Estimates for ideal, clean interfaces

Task: estimate the estimated r2SCAN+rVV10 result for orthorhombic TiGe₂(010)/cubic InP(111)A (remark: this method failed a lab check: work of separation).
Answer: work of separation (WoS) 1.57 J/m^2

Task: estimate the estimated r2SCAN+rVV10 result for D0a TaNi₃(001)/orthorhombic V₂MoO₈(010) (remark: this method failed a lab check: work of separation).
Answer: work of separation (WoS) 2.25 J/m^2

Q: What does estimated r2SCAN+rVV10 give for antifluorite Rh₂P(110)/orthorhombic Bi₂S₃(100) (remark: this method failed a lab check: work of separation)?
A: The work of separation (WoS) is 1.09 J/m^2.

Q: What does estimated r2SCAN+rVV10 give for Fm-3m CoSi2(111) on P-6m2 MoP(10-10)?
A: The work of separation (WoS) is 2.37 J/m^2.